Learned estimates of DFT results for possibly hypothetical materials (not first-principles results).

- ZrCN₂F₂ (P4/mmm, #123): ML-r2SCANh predicted E_gap 3.18 eV
- Pt₆Rh₅Cr (Immm, #71): ML-r²SCAN predicted E_gap 0.00 eV
- MoV₂Te₆ (C2/m, #12): ML-r²SCAN predicted E_gap 0.00 eV
- TcTi₃C (F-43m, #216): ML-r²SCAN predicted E_gap 0.00 eV
- In₉Pd₂La₃ (P-3m1, #164): ML-r²SCAN predicted E_gap 0.00 eV
- K4Ta3O2(BO3) (P21): ML-r2SCAN+U predicted E_gap 0.81 eV
- Zr6LaBi (Amm2): ML-r²SCAN predicted E_gap 0.00 eV
- ZrSm₂C₂ (I4/mmm, #139): ML-r2SCAN+rVV10 (remark: 4f levels left out) predicted E_gap 0.00 eV